Values estimated by a neural network for known or invented materials (not first-principles results).

crystal & space group & case & method & remark & result \\
\hline
bilayer TiNbTe4 & - & - & ML-r²SCAN+rVV10 & this method failed a lab check & reversible work of separation per unit interface area 0.371 J m-2 \\
junction between β-AlGaO3 and β-Al1.5In0.25Ga0.25O3 on a (010) β-Al0.5In0.5GaO3 substrate & - & - & an ML model of a dielectric-dependent hybrid + SOC & this method failed a lab check & Ev(first layer) - Ev(second layer) 0.22 eV \\
non-crystalline Ca26.2Si19.8O30.2N23.7 & - & - & ML-r²SCAN+rVV10 & a learned potential made the glass & E_form -2.36 eV/atom \\
Ag2Ga2TeSe3 & C2 & P on Te's site & ML-r²SCAN+rVV10 with HSE06 band edges & further charges may be stable & transition level ε(0/-1) measured from the VBM 0.30 eV \\
NdTa7O19 (neodymium tantalum oxide) & P1 & temperature: 300 & ML-r2SCAN & - & average lattice thermal conductivity κL at 300 K without isotope scattering (Boltzmann transport equation, r2SCAN) 3.4 W m-1 K-1 \\
BiInS3 & P21/m & Sn on Bi's site, in the growth that favours it most & ML-r²SCAN+rVV10 with HSE06 band edges & further charges may be stable & midgap formation energy 0.25 eV \\
Nb3AsS6 & P63/mcm & neutral point defect V_As, As-rich & ML-r2SCAN & - & E_f 0.48 eV \\
C20H16 & P-1 & - & ML-r²SCAN+rVV10 & - & elastic shear modulus 6.6 GPa \\
Bi3CdZnSrS & P1 & - & ML-HSE06 & - & estimated E_gap 0.00 eV \\
HgZn3Se4 (mercury zinc selenide) & Pmn21 & point defect Ni_i, in the growth that favours it most & ML-r²SCAN+rVV10 with HSE06 band edges & further charges may be stable & midgap formation energy 1.60 eV \\
In2Fe4Pb2O11 (indium iron lead oxide) & P31c & (10-10) surface & ML-r2SCAN & - & ionisation energy 5.38 eV \\
Ba2SrRhO6 (barium strontium rhodium oxide) & Fm-3m & (100) surface & ML-r2SCAN & - & ionisation energy 4.13 eV \\
intermetallic Hf4Ir3Ru & I4/mmm & - & ML-r2SCAN & - & compression modulus 219 GPa \\
Cu7Ga7BaTe7S16(001) surface & P21 & - & ML-r²SCAN+rVV10 & - & surface energy 0.46 J m-2 \\
CsScBPW3O15 & P-3m1 & - & ML-r2SCAN & - & electron effective mass m* 3.1 m_e \\
Ta2B/AlGaSb2(001) interface & - & - & ML-r2SCAN & - & interfacial energy per unit area (γ_int) 1.39 J m-2 \\
Ti2Ga7GeRh10(0001) surface & P-3m1 & - & ML-BEEF-vdW, on RPBE's structures & - & E_ads(H) from BEEF-vdW -0.03 eV \\
amorphous S89Ti11 oxynitride with 37% N & - & - & ML-HSE06 & a learned potential made the glass & estimated band gap including tail states 3.01 eV \\
Ir26H30S12O8 & P-1 & - & ML-r²SCAN+rVV10 & - & electron effective mass m* 1.88 m_e \\
TlAg3SeS & R3m & - & ML-r2SCAN & - & elastic shear modulus 8.3 GPa \\
RbKHfTe3 & P21/m & - & ML-r2SCAN & - & electronic part of the relative permittivity at the r²SCAN level 6.02 \\
K2PbO3 (potassium lead oxide) & Cmcm & - & ML-r2SCAN & - & electron effective mass m* 0.47 m_e \\
Pd(100)/1L Sb2Te3 junction & - & - & ML-r²SCAN+rVV10 with HSE06 band edges & this method failed a lab check & electron injection barrier 0.03 eV \\
K2Pb2Pt2O7 & P-1 & - & ML-r2SCAN & - & average lattice thermal conductivity κL at 300 K without isotope scattering (Boltzmann transport equation, r2SCAN) 2.48 W m-1 K-1 \\
intermetallic AgAl(110) surface & Pm-3m & - & an ML model of the study of adsorption in HSE06+D4 (starting from r²SCAN+rVV10's structures) & - & E_ads(H) from HSE06+D4 -0.04 eV \\
amorphous nickel-iron-silicon (72 at.% Ni, 17 at.% Fe and 11 at.% Si) & - & - & ML-r2SCAN & a learned potential made the glass; the modulus is about 15% above a fully relaxed glass's & elastic modulus (E) 131 GPa \\
AgScMo2O8 & P-3m1 & - & ML-r²SCANh & - & low-frequency dielectric constant 10.3 \\
Cs8S5O6F4 & P4 & - & ML-r²SCAN+rVV10 & - & electron effective mass m* 5.9 m_e \\
Pd(111) on top of Zr-terminated CaZrO3(010) & - & - & ML-r²SCAN+rVV10 with HSE06 band edges & - & electron injection barrier 2.94 eV \\
K3UBr7 (potassium uranium bromide) & P1 & - & ML-HSE06 & - & estimated E_gap 3.02 eV \\
TlGeVCl6 & P312 & - & ML-r²SCAN+U+rVV10 & - & estimated E_gap 0.73 eV \\
intermetallic K3Cu2 & C2/c & - & ML-r2SCAN & - & intrinsic resistivity at 300 K 30.7 μΩ-cm \\